Rough figures, taken from calculations and perturbed at random

4H-SiC, (P_Si–V_Si) defect complex by approximate HSE06 (remark: P_Si–v_Si can rearrange into a lower defect; v_Si can rearrange into a lower defect) => binding energy (energy cost of separating the pair) for (P_Si-V_Si) (q = -1) from P_Si (q = +1) + V_Si (q = -2) 1.63 eV
monoclinic HfO2 [P21/c, no. 14], (Nb_Hf–Sr_Hf) defect complex by approximate HSE06 => binding energy (energy cost of separating the pair) for (Nb_Hf-Sr_Hf) (q = -2) from Nb_Hf (q = 0) + Sr_Hf (q = -2) 0.1 eV
α-GaN, (Cd_Ga–V_Ga) defect complex by approximate HSE06 (remark: Cd_Ga–v_Ga can rearrange into a lower defect) => binding energy (energy cost of separating the pair) for (Cd_Ga-V_Ga) (q = -2) from Cd_Ga (q = -1) + V_Ga (q = -1) -0.03 eV